Surrogate-model predictions

| Compound | Functional | Remark | Work of separation [J/m²] |
|---|---|---|---|
| Fm-3m Ir(111) on P-3m1 CaZn2As2(0001) | ML-r2SCAN+rVV10 | this method failed a lab check: work of separation | 2.26 |
| Ce(111) coating on diamond-type C(001) | ML-r2SCAN+rVV10 | this method failed its lab check | 3.73 |
| Pm-3m ScPt(110) on I4mm Pb2ZrTiO6(100) [perovskite (110)] | ML-r2SCAN+rVV10 | this method failed a lab check: work of separation | 2.52 |
| Pd2B(010) covered by Pd(110) | ML-r2SCAN+rVV10 | - | 3.63 |